crystal; symmetry; method; hole mass [m_e]
TlAc(SeO4)2; C2/m, monoclinic; ML-DFT-r2SCAN; 4.3
Li3VO4; Pnma; ML-DFT-r2SCAN; 5.9
TiAs3O9; Cc, monoclinic; ML-DFT-r2SCAN; 13.4
AgPbBiCl6; P-31c, trigonal; ML-r2SCAN+rVV10; 2.04
K3Na3MgBr8; R-3m, rhombohedral; ML-r2SCAN+rVV10; 4.0
CsNa(BF4)2; R-3, rhombohedral; ML-DFT-r2SCAN; 29.0
CsIF6; R-3; ML-DFT-r2SCAN; 16.3
ZnSn4Ge3Cl2F14; P-3; ML-r2SCAN+rVV10; 3.02